| crystal | space group | theory | daylight through a 10 nm film [%] |
|---|---|---|---|
| Y3Al4Ca2 | C2/m | ML-r2SCAN | 33 |
| CaPd | Pnma | ML-r2SCAN | 40 |
| RhPdLaIn | #216 | ML-r2SCAN | 32 |
| Ca5YLi6 | #71 | ML-r2SCAN | 64 |